Crystal & Symmetry & Functional & Result \\
\hline
NbGa3Ni3Si2O14(11-20) surface & P63mc, #186 & ML-DFT (r2SCAN) & ionization potential 6.31 eV \\
Al5H6Br9 & Cmc21 & ML-DFT (r2SCAN) & hole effective mass 6.4 m_e \\